ML estimates for real and hypothetical materials (not simulated directly).

Q: What does ML-r2SCAN+rVV10 give for Ge(100) [Fd$\bar{3}$m] covered by Ti$_{2}$AlC(0001) [P6$_{3}$/mmc], coincidence cell 2?
A: The interface dipole barrier is 0.4 eV.

Task: estimate the ML-r2SCAN+rVV10 result for YAlO$_{3}$(110) [Pnma] covered by PbZrO$_{3}$(011) [Pbam], coincidence cell 3.
Answer: interface dipole barrier 0.4 eV